{"formula": "Ti4InN2", "sg": "Cmcm", "case": "neutral N vacancy, N-rich", "xc": "ML-r2SCAN", "defect formation energy [eV]": 4.32}